Estimates for ideal, clean interfaces

compound  method  remark  interfacial work of separation [J/m^2]
P63/mmc Mg(0001)/Ibam Ti6Ge5(010) interface  surrogate r²SCAN+rVV10  -  1.74
Cmcm ZrGe2(010)/F-43m InP(110) interface  surrogate r²SCAN+rVV10  this method failed a lab check: work of separation  1.54
Fm-3m InTe(100)/Cmc21 MoP2(010) interface  surrogate r²SCAN+rVV10  -  0.72
P63/mmc PtSb(10-10) on Pm-3m PrHg(100)  surrogate r²SCAN+rVV10  -  2.33
R-3m PtCoO2(11-20)/P-6m2 TaN(10-10) interface  surrogate r²SCAN+rVV10  -  1.95
Pmn21 WTe2(001)/P63/mmc Ti2GaC(10-10) interface  surrogate r²SCAN+rVV10  -  0.79
Fm-3m HfC(100) on C2/m Ni3Sn4(100)  surrogate r²SCAN+rVV10  -  2.47
Pmmn TaNi3(100)/P2/c ZnWO4(010) interface  surrogate r²SCAN+rVV10  this method failed a lab check: work of separation  1.92
Fdd2 Au2O3(110)/R-3m TlBiS2(01-12) interface  surrogate r²SCAN+rVV10  -  2.21
P4/nmm BiOF(001)/Pbca ZnAs(010) interface  surrogate r²SCAN+rVV10  -  0.52
P4/mmm MnIr(112)/Pbcn W2C(010) interface  surrogate r²SCAN+rVV10  -  4.57
Pm-3m YZn(110)/P63/mmc CaIn2P2(0001) interface  surrogate r²SCAN+rVV10  this method failed a lab check: work of separation  2.38
P42/mnm TiO2(100) on Immm RbO(011)  surrogate r²SCAN+rVV10  -  0.49
Fm-3m Cs2SnCl6(111)/P-3m1 CaCd2As2(0001) interface  surrogate r²SCAN+rVV10  -  0.34
I4/mmm WSi2(110) on P-6m2 InSe(0001)  surrogate r²SCAN+rVV10  this method failed a lab check: work of separation  0.66
4H SiC(0001)A/R-3 ScCl3(0001) interface  surrogate r²SCAN+rVV10  -  0.29
Pm-3m ScPt3(100)/P63/mmc NiSb(10-10) interface  surrogate r²SCAN+rVV10  -  2.43
Ce(001) bonded to Li2CO3(001)  surrogate r²SCAN+rVV10  this method failed a lab check: a work of adhesion's change between two substrates  0.47
Os(0001) bonded to Li2O(110)  surrogate r²SCAN+rVV10  this method failed a lab check: a work of adhesion's change between two substrates  1.39
P63/mmc Ti3SiC2(0001)/Fm-3m TaN(100) interface  surrogate r²SCAN+rVV10  -  3.56
P21/c Pd7Se2(10-1)/Fm-3m Au(111) interface  surrogate r²SCAN+rVV10  -  2.18
Pnma GaO2H(100) on P42/mnm MgSb2O6(001)  surrogate r²SCAN+rVV10  -  0.97
P6/mmm YCu5(0001)/P63/mmc NbSe2(0001) interface  surrogate r²SCAN+rVV10  -  2.06
P42/mcm AgTaF6(001)/P42/mnm Bi2MgO6(100) interface  surrogate r²SCAN+rVV10  -  0.8